Estimates, from a fitted model

ZrH4C4N has an ML-estimated Young modulus of 57 GPa at room temperature.

Ti0.89Ta0.11 has an ML-estimated Young modulus of 96 GPa at room temperature.

Nb4.8Co8.2 has an ML-estimated Young modulus of 244 GPa at room temperature.

Eu4SI6 has an ML-estimated Young modulus of 30.3 GPa at room temperature.